Estimates, from a fitted model

# ML-estimated elastic stiffness constant C44 [GPa]; ML-estimated linear thermal expansion coefficient [10⁻⁶/K]
Ag$_{3}$As (silver arsenide): 21.2, 22.5
Mn$_{0.52}$Ni$_{0.48}$ intermetallic [No. 225]: 111, 11.1
Hf$_{6}$Ga$_{16}$Ni$_{7}$ intermetallic: 85, 12.8
Li$_{3}$Nb$_{5}$Ga$_{2}$O$_{17}$ (lithium niobium gallium oxide): 52, 9.7
ErAsO$_{4}$: 65, 5.4
K$_{3}$In$_{2}$I$_{9}$ (potassium indium iodide): 4.98, 31.4
CuAs$_{3}$ (copper arsenide): 36.5, 9.5
V0.94Fe1.06: 100, 11.5
HfSeO: 58, 7.5
Ir$_{3}$B$_{2}$ (iridium boride): 115, 8.0
Sr$_{0.12}$Mn$_{2.43}$Al$_{1.9602}$Ga$_{0.0198}$Fe$_{0.47}$Si$_{3}$Te$_{12}$: 19.5, 12.9
H$_{0.58}$Pd$_{0.42}$: 48.5, 16.1
KDyZrSO$_{6}$: 32.1, 12.2
Fe$_{5}$Ga$_{3}$ intermetallic: 44.7, 14.0
LiSnF3: 12.4, 28.1
Ca$_{0.99}$Mn$_{0.01}$O$_{2}$H$_{2}$: 11.3, 13.1